Bi2TeS2 [No. 160], Sn_Bi, optimal growth conditions for forming the defect
functional: ML-r2SCAN+rVV10 with HSE06 band edges
remark: further charges may be stable
formation energy with Fermi level at valence band top (charge +1): -0.33 eV

V3CoCr [C2/m]
functional: ML-r2SCAN meta-GGA
sunlight absorbed by an opaque piece: 36.9 %